Surrogate-model predictions

[estimated r2SCAN+rVV10] F-43m ZnTe(110) on Pnma CaTiO3(001): work of separation = 0.4 J/m²
[estimated r2SCAN+rVV10] P4/mbm Mo3B2(110) on P42/mnm RuO2(100): work of separation = 4.4 J/m²
[estimated r2SCAN+rVV10] cubic Au (110) on triclinic Ca2V2O7 (001) (remark: this method failed a lab check: work of separation): work of separation = 0.7 J/m²
[estimated r2SCAN+rVV10] tetragonal AgGaTe2 (101) on hexagonal BN (0001): work of separation = 0.2 J/m²
[estimated r2SCAN+rVV10] La (001) on top of tetragonal zirconia-structured ZrO2 (101) (remark: this method failed a lab check: a work of adhesion's change between two substrates): work of separation = 1.4 J/m²
[estimated r2SCAN+rVV10] Cmmm BiTi8O7(010) on Fm-3m Rh2P(100): work of separation = 3.4 J/m²
[estimated r2SCAN+rVV10] cubic YMg (110) on cubic HoS (100): work of separation = 1.3 J/m²
[estimated r2SCAN+rVV10] hexagonal Zn (0001) on hexagonal RhTe (10-10): work of separation = 0.8 J/m²
[estimated r2SCAN+rVV10] Fm-3m Ac(100) on P63/mmc Ru2B3(10-12): work of separation = 3.2 J/m²
[estimated r2SCAN+rVV10] orthorhombic As2SO6 (001) on tetragonal CdAs2 (110): work of separation = 0.6 J/m²
[estimated r2SCAN+rVV10] orthorhombic SrSn (001) on trigonal Co2AlSi2 (11-20): work of separation = 1.6 J/m²
[estimated r2SCAN+rVV10] P63mc InN(10-10) on Pmc21 InGaN2(100) [wurtzite (11-20)]: work of separation = 1.8 J/m²
[estimated r2SCAN+rVV10] C2/m Ni3Sn4(20-1) on Pm-3n V3Sn(110): work of separation = 3.9 J/m²
[estimated r2SCAN+rVV10] rhombohedral PtCoO2 (0001) on tetragonal Na2HgO2 (001) (remark: this method failed a lab check: work of separation): work of separation = 1.2 J/m²
[estimated r2SCAN+rVV10] cubic HoRh (110) on rhombohedral RbHoSe2 (10-14) (remark: this method failed a lab check: work of separation): work of separation = 1 J/m²
[estimated r2SCAN+rVV10] tetragonal Cu2S (101) on cubic BaSnO3 (100): work of separation = 0.8 J/m²